Predictions of a model fitted to DFT for known or invented materials (not calculations):

Calculations on Bi3YCa2S8 (space group No. 9) with ML-r²SCAN+rVV10 shifted to the HSE06 gap yield a refractive index at 589 nm of 3.17.